Surrogate-model predictions

Pm-3m FeCo(110) on Pm-3m ScRh3(100) was studied in ML-r2SCAN+rVV10, where its work of separation W_sep equals 4.44 J/m².
Within ML-r2SCAN+rVV10, the YPo(100)/ZnIn2Te4(001) interface (remark: this method failed a lab check: work of separation) is found to have a work of separation W_sep of 0.74 J/m².
Within ML-r2SCAN+rVV10, I4/mcm Pt3Ge(101) on P3121 GeO2(10-10) (remark: this method failed a lab check: work of separation) is found to have a work of separation W_sep of 2.28 J/m².
Pm-3m YB6(110) on P-3m1 ZrS2(0001) was studied in ML-r2SCAN+rVV10 (remark: this method failed a lab check: work of separation), where its work of separation W_sep equals 1.11 J/m².
Within ML-r2SCAN+rVV10, the IrO2(110)/WC(10-10) interface is found to have a work of separation W_sep of 2.38 J/m².
the hexagonal Co(10-10)/Ga2AsP(001) [zincblende (100)] interface was studied in ML-r2SCAN+rVV10 (remark: this method failed a lab check: work of separation), where its work of separation W_sep equals 2.24 J/m².
Within ML-r2SCAN+rVV10, the ZrC(100)/ZnSb2O6(100) interface (remark: this method failed a lab check: work of separation) is found to have a work of separation W_sep of 2.15 J/m².
the TeO2(100)/ZrSiO4(110) interface was studied in ML-r2SCAN+rVV10, where its work of separation W_sep equals 0.51 J/m².
Within ML-r2SCAN+rVV10, Pm-3m HoMg(110) on C2/c Pd5B2(100) is found to have a work of separation W_sep of 3.5 J/m².
the Si2N2O(110)/Cr2O3(01-12) interface was studied in ML-r2SCAN+rVV10, where its work of separation W_sep equals 2.99 J/m².
Within ML-r2SCAN+rVV10, Fm-3m Au(111) on R-3m MgAl2Se4(0001) (remark: this method failed a lab check: work of separation) is found to have a work of separation W_sep of 0.44 J/m².
Within ML-r2SCAN+rVV10, the ZrSi(001)/LiGa(111) interface is found to have a work of separation W_sep of 1.48 J/m².
the SiO2(001) [P41212]/Pb3O4(100) interface was studied in ML-r2SCAN+rVV10, where its work of separation W_sep equals 1.83 J/m².
Within ML-r2SCAN+rVV10, the CaF2(110)/In6S7(101) interface is found to have a work of separation W_sep of 0.43 J/m².
the SrPd5(10-10)/NbP(001) interface was studied in ML-r2SCAN+rVV10, where its work of separation W_sep equals 4.52 J/m².
Within ML-r2SCAN+rVV10, Fdd2 Y3Ge5(011) on C2/m Al2O3(100) (remark: this method failed a lab check: work of separation) is found to have a work of separation W_sep of 0.72 J/m².
the InP(111)B/Ge2As2Te5(0001) interface was studied in ML-r2SCAN+rVV10, where its work of separation W_sep equals 0.48 J/m².
Within ML-r2SCAN+rVV10, the PtSn2(110)/PdSb2(110) interface is found to have a work of separation W_sep of 1.63 J/m².
Within ML-r2SCAN+rVV10, the SrS(100)/AlSb(100) interface is found to have a work of separation W_sep of 0.8 J/m².
RuAl(110) on MoC(10−11) was studied in ML-r2SCAN+rVV10 (remark: this method has passed no lab check, and failed one on pairs that react), where its work of separation W_sep equals 3.95 J/m².
the Sr3SnO(110)/LaGa2(10-11) interface was studied in ML-r2SCAN+rVV10, where its work of separation W_sep equals 0.86 J/m².
Within ML-r2SCAN+rVV10, the ScAs(100)/ScTe(10-11) interface is found to have a work of separation W_sep of 0.98 J/m².
Within ML-r2SCAN+rVV10, the Nb3B4(101)/ε-GaSe(0001) interface (remark: this method failed a lab check: work of separation) is found to have a work of separation W_sep of 1.03 J/m².
P63mc InN(0001)A on P21/c Bi2O3(010) was studied in ML-r2SCAN+rVV10, where its work of separation W_sep equals 0.78 J/m².